Estimates for ideal, clean interfaces

ML-r²SCAN+rVV10 predicts that cubic BN(100)/BeS(110) has a work of separation (WoS) of 0.96 J/m2. ML-r²SCAN+rVV10 gives ScTaO$_{4}$(010)/CaTe(100) a work of separation (WoS) of 0.69 J/m2. ML-r²SCAN+rVV10 gives I4/mmm Ba4As2O(110) on R-3m CuRhO2(10-14) a work of separation (WoS) of 2.02 J/m2. ML-r²SCAN+rVV10 gives I41md NbP(101) on Pm-3m ThRh3(110) a work of separation (WoS) of 4.51 J/m2. ML-r²SCAN+rVV10 predicts that hexagonal Co(0001)/Ca$_{2}$AsI(10$\bar{1}$1) (remark: this method failed a lab check: work of separation) has a work of separation (WoS) of 1.09 J/m2. ML-r²SCAN+rVV10 predicts that TbMg(100)/CsPbCl$_{3}$(110) (remark: this method failed a lab check: work of separation) has a work of separation (WoS) of 2.13 J/m2. ML-r²SCAN+rVV10 predicts that Cs$_{2}$TeBr$_{6}$(100)/NaYS$_{2}$(10$\bar{1}$4) has a work of separation (WoS) of 0.2 J/m2. ML-r²SCAN+rVV10 predicts that PtTe$_{2}$(0001)/BaHI(001) (remark: this method failed a lab check: work of separation) has a work of separation (WoS) of 0.2 J/m2.